# Output of a DFT surrogate for possibly hypothetical materials

YLiMg₂Se₄ [Cmcm] by ML-DFT (r2SCAN) → electron density of states mass 0.97 m_e